formula; space group; system; functional; remark; result
hexagonal TiCu₂Zn₃; P6₃/mmc; -; ML-r²SCAN; -; shear modulus 59 GPa
Fm3̄m GeTe (100)/C2/c SnNb₂O₆ (100); -; -; ML-r²SCAN+rVV10 with HSE06 band edges; -; valence offset (film less substrate) 1.55 eV
rhombohedral Al₄Bi₆O₁₅; R3; antisite bismuth on the aluminum sublattice; ML-DD-RSH-CAM; further charges may be stable; transition level above valence band (+1/0) 2.09 eV
Ba2Ga2TeO4; P-3m1; -; ML-r²SCAN+rVV10; -; hole mass 0.93 m_e